formula; symmetry; system; theory; remark; result
Na2Np2AgIrF15; #163; -; ML-DFT-r2SCAN; -; energy of formation -3.0 eV/atom
SrNiO3; #194; Vac_{O} migration, ion charge: -2, path: the easiest; ML-r2SCAN+U on a learned potential's paths; -; migration barrier 1.4 eV
Cu25Si3AsPd; Pmmm; -; ML-DFT-r2SCAN; -; bulk modulus 161 GPa
film of NiSi(111) on TbNiSb(110); -; -; ML-r2SCAN+rVV10 with HSE06 band edges; "this method failed a lab check; 4f levels left out"; electron barrier 0.2 eV
Sc3AsTe3; #214; -; ML-evGW0; -; estimated band gap 0.6 eV
Sr12MgAlGa2Au; #111; -; ML-DFT-r2SCAN; -; shear modulus 12 GPa
amorphous 66.7SiO2–23.5Al2O3–9.9ZrO2 (mol%); -; -; ML-r2SCAN with HSE06's shift; "a learned potential made the glass; this method failed a lab check"; estimated Tauc gap 5.8 eV
Au3Bi4(001); #12; -; ML-DFT-r2SCAN; -; surface energy 0.5 J/m2
Er2(SeO3)3; #2; O and Se on each other's sites, charge: 0; ML-DFT-r2SCAN; -; energy to exchange two nearby atoms 5.5 eV
Mg4NbRu3; #123; -; ML-DFT-r2SCAN; -; estimated band gap 0.0 eV
film of Pt2Ge3(100) on Ge2Sb2Te5(0001); -; -; ML-r2SCAN+rVV10 with HSE06 band edges; this method failed a lab check; electron barrier 0.1 eV
Cs2La2Ti3O11; P63cm; -; ML-DFT-r2SCAN; -; hole mass 5 m_e